Every entry in this file is a machine-learned estimate of what the listed functional would return, not a calculated or measured result. Some random noise has been added.

Method: estimated HSE06; property: binding energy (neutral pair relative to its separate neutral parts, positive if bound); structure: fluorite CaF2 in which a vacancy on the F sublattice has captured an extra O atom between lattice sites; value: 6.2 eV.
In this work, the defect binding energy (pair and separate parts all uncharged, positive means bound) for Te occupying one O site and substitutional Sr on the Sn site in adjacent positions in the litharge-type SnO lattice at the estimated HSE06 level is -0.38 eV.
The estimated HSE06 prediction for the binding energy (energy released when two neutral defects form a neutral pair) of interstitial Mn captured by a vacant Ti site in anatase TiO2 is 6.9 eV.
Density functional theory with estimated HSE06 puts the defect-pair binding energy for Sr at a site normally held by Cd and a single H atom replacing Te in adjacent positions in the zinc-blende CdTe lattice (remark: all defects neutral) at 0.6 eV.
Here the binding energy (cost of moving the two defects far apart, all species neutral) for an extra W atom between lattice sites and a vacancy on the Te sublattice in adjacent positions in the ZnTe lattice is given by estimated HSE06 as 1.81 eV.
[estimated HSE06] The binding energy (separated minus paired, all defects neutral) for an extra Pt atom on the monolayer in the first coordination shell of an extra Mn atom on the monolayer in monolayer MoTe2 is 1.08 eV.
Entry for one Cu atom in place of a host Si atom directly beside Be on the Si sublattice in 3C-SiC: estimated HSE06 binding energy (cost of moving the two defects far apart, all species neutral) = 0.5 eV.
Note on Zn on the Ge sublattice directly beside the Pd interstitial in rutile GeO2: neutral-pair binding energy with estimated HSE06 is about 4.92 eV.
Next is one H atom in place of a host Se atom and one Sb atom in place of a host W atom in adjacent positions in the WSe2 (P63/mmc) lattice, where estimated HSE06 puts the binding energy (neutral pair relative to its separate neutral parts, positive if bound) at about 1.52 eV.
What does estimated HSE06 give for the neutral-pair binding energy (positive when the pair is more stable than its separate neutral parts) of As at a site normally held by O with the Re-on-Al substitution as its nearest neighbour in θ-Al2O3? about 1.86 eV.
Density functional theory with estimated HSE06 puts the neutral-pair binding energy (positive when the pair is more stable than its separate neutral parts) for a defect pair in Al2O3 (C2/m) with an interstitial B atom next to an interstitial Cu atom at 0.62 eV.
[estimated HSE06] The association energy (energy released on pairing, with all species neutral) for a single B adatom taken up by the V_S defect in monolayer MoS2 is 3.33 eV.
